Estimated by a model fitted to DFT

compound & symmetry & case & theory & remark & result \\
\hline
monoclinic ZrO2 & P21/c & Hf on Zr's site next to Na on Zr's site & estimated HSE06 & shallow levels aren't counted & (-1/+1) CTL above the VBM 0.71 eV \\
ordered Hf0.5Zr0.5O2 & Pc, no. 7 & Na–Mg complex (Na_Hf–Mg_Zr), an ordered alloy & ML-HSE06 & - & binding energy Eb (neutral pair from neutral constituents, positive means attraction) 1.41 eV \\
magnesia & Fm-3m, no. 225 & Cl–B complex (Cl_O–B_Mg) & surrogate HSE06 & - & binding energy Eb (B_Mg[0] + Cl_O[+1] ⇌ (B_Mg-Cl_O)[+1], positive means attraction) 1.25 eV \\
hafnon (hafnium orthosilicate) & - & Ni–In complex (Ni_Hf–In_Si) & ML-predicted HSE06 & - & binding energy Eb (Fermi level at the conduction band minimum, positive means attraction) -0.6 eV \\
hexagonal boron nitride & - & Ni–Be complex (Ni_i–Be_B) & ML-estimated HSE06 & - & binding energy Eb (Be_B[-1] + Ni_i[0] ⇌ (Be_B-Ni_i)[-1], positive means attraction) 0.6 eV \\
3C-gallium(III) phosphide & - & O–La complex (O_i–La_Ga) & estimated HSE06 & - & binding energy Eb (La_Ga[0] + O_i[0] ⇌ (La_Ga-O_i)[0], positive means attraction) 0.28 eV \\
cubic indium sesquioxide & - & La–La complex (La_In–La_In) & estimated HSE06 & - & binding energy Eb (neutral pair from neutral constituents, positive means attraction) 0.03 eV \\
beta-silicon nitride & P6_3/m, no. 176 & S–P complex (S_N–P_Si) & ML-estimated HSE06 & - & binding energy Eb (neutral pair from neutral constituents, positive means attraction) 3.66 eV \\
4H-SiC & P63mc & Ge on Si's site next to interstitial Mn & ML-estimated HSE06 & shallow levels aren't counted & (-1/0) CTL below the CBM 0 eV \\
CdTe & F-43m & W migration by the interstitial mechanism, zinc-blende, charge +1 & ML-r2SCAN & - & migration barrier 0.91 eV \\
bcc tungsten & - & diffusion of W-site Sb via W vacancies & surrogate r2SCAN & - & migration barrier 2.29 eV \\
A-lanthanum(III) oxide & - & P–Cl complex (P_O–Cl_O) & surrogate HSE06 & - & binding energy Eb (Cl_O[+1] + P_O[-1] ⇌ (Cl_O-P_O)[0], positive means attraction) 0.4 eV \\
wurtzite gallium(III) nitride & - & C–Fe complex (C_i–Fe_Ga) & surrogate HSE06 & - & binding energy Eb (Fe_Ga[-1] + C_i[0] ⇌ (Fe_Ga-C_i)[-1], positive means attraction) 1.14 eV \\
rhombohedral perovskite lanthanum aluminum oxide & - & K–vacancy complex (K_i–V_La) & estimated HSE06 & shallow levels aren't counted & (+1/+2) CTL above the VBM 0.09 eV \\
alpha-aluminium oxide & R-3c, no. 167 & F–B complex (F_i–B_Al) & surrogate HSE06 & - & binding energy Eb (neutral pair from neutral constituents, positive means attraction) 0.92 eV \\
polar orthorhombic hafnium dioxide & Pca2_1, no. 29 & Sr–Li complex (Sr_Hf–Li_Hf) & ML-HSE06 & shallow levels aren't counted & (-2/-1) CTL above the VBM 1.66 eV \\
wurtzite zinc(II) oxide & - & interstitial Nb diffusion, q=+4 & ML-r2SCAN & - & migration barrier 1.41 eV \\
rutile germanium oxide & - & interstitial Co diffusion, q=0 & ML-predicted HSE06 & - & migration barrier 0.26 eV \\
ZB indium(III) phosphide & - & Ni–As complex (Ni_i–As_In) & ML-estimated HSE06 & - & binding energy Eb (Fermi level at the valence band maximum, positive means attraction) -0.47 eV \\
beta-gallia & - & Na–Mg complex (Na_i–Mg_Ga) & ML-estimated HSE06 & - & binding energy Eb (Mg_Ga[-1] + Na_i[+1] ⇌ (Mg_Ga-Na_i)[0], positive means attraction) 0.62 eV \\
diamond cubic silicon & Fd-3m, no. 227 & H–Cl complex (H_i–Cl_i) & ML-HSE06 & - & binding energy Eb (Cl_i[+1] + H_i[-1] ⇌ (Cl_i-H_i)[0], positive means attraction) 1.72 eV \\
cubic yttrium(III) oxide & - & Cl–Ga complex (Cl_i–Ga_Y) & estimated HSE06 & - & binding energy Eb (Fermi level in the middle of the gap, positive means attraction) 0.68 eV \\
fluorite-type calcium fluoride & - & interstitial In diffusion, q=+3 & surrogate r2SCAN & - & migration barrier 2.36 eV \\
α-quartz silicon dioxide & P3_221, no. 154 & S–P complex (S_O–P_O) & ML-HSE06 & - & binding energy Eb (P_O[+1] + S_O[+1] ⇌ (P_O-S_O)[+2], positive means attraction) 1.25 eV \\